Note: every value here is a machine-learned estimate of the named method's result; none was calculated or measured. Some random noise has been added.

In this work, the relaxed separation work for the Au(111)/Si-terminated La2SiO5(010) boundary decorated with 13.7 atoms/nm² of aluminum (remark: this method failed a lab check: a work of adhesion's change between two substrates) at the estimated r2SCAN+rVV10 level is 1.1 J/m².
Estimated r2SCAN+rVV10 puts the relaxed work of adhesion for an overlayer of Pb(111) on baddeleyite-structured ZrO2(-111) with 6.8e14 chlorine atoms per square centimetre at the buried interface (remark: this method failed a lab check: a work of adhesion's change between two substrates) at about 0.8 J/m².
According to estimated r2SCAN, the impurity-modified work of separation for an interface holding chlorine impurities at 1.0e15 cm⁻² between Au(111) and Si-terminated La2SiO5(010) (remark: not checked against measurements) equals about 0.4 J/m².
This section concerns NaCl(110) coated with Au(001), with chlorine at 2/3 monolayer coverage at the boundary (remark: this method failed a lab check: a work of adhesion's change between two substrates), whose separation energy per unit area (after relaxation, impurity kept on the side that minimizes the energy) in estimated r2SCAN+rVV10 is 0.4 J/m².
In this work, the relaxed film-substrate work of separation for Ba(110) on TiN(110) with 10.9 atoms of hydrogen per square nanometre where the two meet (remark: this method has passed no lab check, and failed one on pairs that react) at the estimated r2SCAN+rVV10 level is 2.2 J/m².
Within the estimated r2SCAN+rVV10 approximation, the relaxed interfacial work of separation for the Cr(110)-on-Ti-terminated Ti5Si3(0001) interface carrying a sheet density of 1.2e15 sulfur atoms per cm² (remark: this method has passed no lab check, and failed one on pairs that react) takes the value about 2.0 J/m².
Going by estimated r2SCAN+rVV10, the relaxed interfacial work of separation for the Sn(100)/HfSi2(111) junction incorporating 2.6e14 atoms/cm² of chlorine (remark: this method has passed no lab check, and failed one on pairs that react) should be 0.8 J/m².
With exchange and correlation described by estimated r2SCAN, the work of separation after relaxation for the W(110)/ZrN(001) junction incorporating 0.42 ML of chromium (remark: not checked against measurements) is about 3.2 J/m².
Note on Ga(010) on CoSi(001) with sulfur at 13.6 atoms per nm² where the two meet (remark: not checked against measurements): interfacial work of separation (both surfaces relaxed, impurity retained by the one that binds it more strongly) with estimated r2SCAN is 1.4 J/m².
Modelling an overlayer of Ag(111) on SrO-terminated SrTiO3(001) with zirconium at a dose of 1.2e15 cm^-2 at the buried interface (remark: not checked against measurements) with estimated r2SCAN, one finds that the work of adhesion (energy per area to part the interface into relaxed surfaces, leaving the impurity where the energy is lower) is 1.79 J/m².
